About these data: all values are estimated by a machine-learned model of the named method and are neither calculated nor measured. Some random noise has been added.

For a cluster of three Sn and one Ga substituted next to a vacancy in Si, the cluster binding energy (isolated neutral vacancy and dopants minus the neutral cluster) at the surrogate HSE06 level of theory is about 3.75 eV.
For a system consisting of one Co atom in an interstitial position bound to a single Al3V defect in germanium (remark: all defects neutral), the surrogate HSE06 interstitial-to-cluster binding energy is about 2.8 eV.
For a system consisting of SiGe, ordered as zinc blende (the real alloy is random) with the F interstitial sitting right next to Au at a site normally held by Si, the surrogate HSE06 pair binding energy (neutral charge states, negative if unbound) is about 0.8 eV.
Our surrogate HSE06 estimate of the neutral-interstitial binding energy for the defect in silicon made by adding interstitial Ti to the vacancy-centred In2V cluster is 1.6 eV.
System: the Si2V cluster in Ge (Fd-3m) with interstitial Zr attached; functional: surrogate HSE06; interstitial binding energy (relative to the existing neutral cluster and a distant neutral interstitial, positive if bound): about 3.2 eV.
For one Cu atom in an interstitial position next to the Li interstitial in silicon (remark: all defects neutral), the defect-pair binding energy expected from surrogate HSE06 is about 0.8 eV.
Q: What is the surrogate HSE06 neutral-pair binding energy for Ru at a site normally held by Ge next to a single vanadium interstitial in SiGe? A: 1.6 eV.
For a vacancy with one Ga on neighbouring lattice sites in Si (Fd-3m) with the F_i defect attached, we find the surrogate HSE06 sequential binding energy (energy with which the preformed neutral cluster holds one further neutral interstitial) to be about 2.8 eV.
